Machine-learning estimates, not calculations

## monoclinic ordered Hf₀.₅Zr₀.₅O₂ in Pc, tantalum hopping between interstitial positions, ordered ferroelectric, 2+ charge state
ML-DFT (r2SCAN) results
migration barrier: 2.19 eV

## hexagonal BeO (beryllium oxide) in P6₃mc, chromium hopping between interstitial positions, wurtzite, 1+ charge state
ML-DFT (r2SCAN) results
migration barrier: 1.51 eV

## hexagonal GaN (gallium nitride) in P6₃mc, diffusion of gallium-site zinc via gallium vacancies, wurtzite, 3- charge state
ML-predicted DFT (r2SCAN) results
migration barrier: 2.17 eV

## SnO2 in P42/mnm, Y migration by the vacancy mechanism, rutile, on Sn's site, paired with a vacancy of Sn, charge -5
surrogate DFT (r2SCAN) results
migration barrier: 2.78 eV

## Si in Fd-3m, Cu migration by the interstitial mechanism, diamond-cubic, charge -1
estimated hybrid DFT (HSE06) results
migration barrier: 0.49 eV

## hexagonal ZnO (zinc oxide) in P6₃mc, ruthenium hopping between interstitial positions, wurtzite, 2+ charge state
ML-DFT (r2SCAN) results
migration barrier: 1.56 eV

## SiC in P63mc, Mo migration by the interstitial mechanism, 4H, charge +3
ML-DFT (r2SCAN) results
migration barrier: 2.8 eV

## ZrO2 in P42/nmc, In migration by the vacancy mechanism, tetragonal, on Zr's site, paired with a vacancy of Zr, charge -5
ML-estimated hybrid DFT (HSE06) results
migration barrier: 2.76 eV

## rhombohedral YOF (yttrium oxyfluoride) in R3̄m, tin hopping between interstitial positions, rhombohedral, 4+ charge state
surrogate DFT (r2SCAN) results
migration barrier: 2.66 eV

## cubic Nb (niobium) in Im3̄m, diffusion of niobium-site barium via niobium vacancies, bcc
ML-estimated DFT (r2SCAN) results
migration barrier: 1.53 eV

## cubic InP (indium phosphide) in F4̄3m, chromium hopping between interstitial positions, zinc-blende, 2+ charge state
surrogate DFT (r2SCAN) results
migration barrier: 0.96 eV

## cubic ordered Si₀.₅Ge₀.₅ in F4̄3m, vanadium hopping between interstitial positions, ordered zinc-blende, 1+ charge state
estimated hybrid DFT (HSE06) results
migration barrier: 1.04 eV

## cubic ZnTe (zinc telluride) in F4̄3m, carbon hopping between interstitial positions, zinc-blende, 1- charge state
surrogate hybrid DFT (HSE06) results
migration barrier: 0.74 eV

## TiSi2 in Fddd, Ta migration by the vacancy mechanism, C54, on Si's site, paired with a vacancy of Si
ML-DFT (r2SCAN) results
migration barrier: 1.77 eV

## C in Fd-3m, Si migration by the vacancy mechanism, diamond-cubic, on C's site, paired with a vacancy of C, charge +2
ML-estimated DFT (r2SCAN) results
migration barrier: 8.34 eV

## cubic Y₂O₃ (yttria) in Ia3̄, cobalt hopping between interstitial positions, bixbyite, 2+ charge state
surrogate DFT (r2SCAN) results
migration barrier: 1.06 eV

## rhombohedral Al₂O₃ (aluminum oxide) in R3̄c, silicon hopping between interstitial positions, corundum, 2+ charge state
ML-estimated DFT (r2SCAN) results
migration barrier: 2.45 eV

## orthorhombic HfO₂ (hafnia) in Pca2₁, diffusion of hafnium-site beryllium via hafnium vacancies, polar orthorhombic, 6- charge state
ML-predicted DFT (r2SCAN) results
migration barrier: 1.92 eV

## GeO2 in P3121, C migration by the interstitial mechanism, α-quartz, charge +2
surrogate DFT (r2SCAN) results
migration barrier: 1.33 eV

## trigonal La₂O₃ (lanthana) in P3̄m1, diffusion of oxygen-site chlorine via oxygen vacancies, hexagonal, 1- charge state
surrogate DFT (r2SCAN) results
migration barrier: 2.7 eV

## cubic MgO (magnesium oxide) in Fm3̄m, diffusion of magnesium-site yttrium via magnesium vacancies, rock-salt, 1- charge state
surrogate hybrid DFT (HSE06) results
migration barrier: 2.77 eV

## InGaZnO4 in P2/m, Ca migration by the interstitial mechanism, ordered crystalline, charge +2
ML-estimated DFT (r2SCAN) results
migration barrier: 1.19 eV

## WSe2 in P63/mmc, Cr migration by the interstitial mechanism, bulk 2H, charge +2
estimated hybrid DFT (HSE06) results
migration barrier: 1.11 eV

## cubic Ir (iridium) in Fm3̄m, diffusion of iridium-site barium via iridium vacancies, fcc
ML-estimated DFT (r2SCAN) results
migration barrier: 2.9 eV

## hexagonal AlN (aluminum nitride) in P6₃mc, silver hopping between interstitial positions, wurtzite, 2+ charge state
ML-estimated DFT (r2SCAN) results
migration barrier: 1 eV

## cubic TiN (titanium nitride) in Fm3̄m, diffusion of nitrogen-site indium via nitrogen vacancies, rock-salt
estimated DFT (r2SCAN) results
migration barrier: 3.84 eV

## cubic GaSb (gallium antimonide) in F4̄3m, boron hopping between interstitial positions, zinc-blende, 1- charge state
estimated DFT (r2SCAN) results
migration barrier: 0.71 eV

## Si2N2O in Cmc21, Cl migration by the vacancy mechanism, orthorhombic, on N's site, paired with a vacancy of N, charge -1
ML-predicted DFT (r2SCAN) results
migration barrier: 4.65 eV

## cubic In₂O₃ (indium(III) oxide) in Ia3̄, diffusion of oxygen-site chlorine via oxygen vacancies, bixbyite, 1+ charge state
ML-predicted DFT (r2SCAN) results
migration barrier: 2.62 eV

## orthorhombic YF₃ (yttrium fluoride) in Pnma, tellurium hopping between interstitial positions, orthorhombic, 2+ charge state
ML-predicted DFT (r2SCAN) results
migration barrier: 1.4 eV

## tetragonal TiO₂ (titanium dioxide) in I4₁/amd, platinum hopping between interstitial positions, anatase, neutral charge state
surrogate DFT (r2SCAN) results
migration barrier: 1.27 eV

## cubic Ge (germanium) in Fd3̄m, nickel hopping between interstitial positions, diamond-cubic, 2+ charge state
ML-predicted DFT (r2SCAN) results
migration barrier: 0.41 eV